Within ML-r2SCAN meta-GGA, Pr2Hf3V2Fe12B7(10-10) (R-3m) is found to have a WF of 3.69 eV. Within ML-r2SCAN meta-GGA, ScTiW2(331) (Fm-3m) is found to have a WF of 3.57 eV. The (100) surface of LaHfPd6 (Fm-3m) was studied in ML-r2SCAN meta-GGA, where its WF equals 3.98 eV. Within ML-DFT (PBEsol), Hf2Ta3Fe2AuSe(101) (Pm) is found to have a WF of 4.02 eV. FeRhMnGe(112) (I-4m2) was studied in ML-r2SCAN meta-GGA, where its WF equals 4.50 eV. Within ML-r2SCAN meta-GGA, La2RhPt3Ge4(0001) (R3m) is found to have a WF of 3.15 eV. Within ML-r2SCAN meta-GGA, CoInO2(01-12) (R-3m) is found to have a WF of 4.25 eV. Within ML-r2SCAN meta-GGA, CrB6(211) (Pm-3m) is found to have a WF of 4.91 eV. Within ML-r2SCAN meta-GGA, Tm8Cd4Sn9Bi3(001) (I4/mmm) is found to have a WF of 4.44 eV. The (121) surface of Y3Ru4Sn4 (Immm) was studied in ML-r2SCAN meta-GGA, where its WF equals 4.00 eV. Within ML-r2SCAN meta-GGA, the (102) surface of Pr3Zr8InN8 (P42/mcm) is found to have a WF of 2.88 eV. BaSr2RuO5(001) (Immm) was studied in ML-r2SCAN meta-GGA, where its WF equals 1.64 eV.